Machine-learning estimates, not calculations

[estimated r2SCAN+rVV10] Zr2Si(001)/SrMg2Bi2(10-11) (remark: this method failed a lab check: work of separation): ideal work of separation = 1.5 J/m2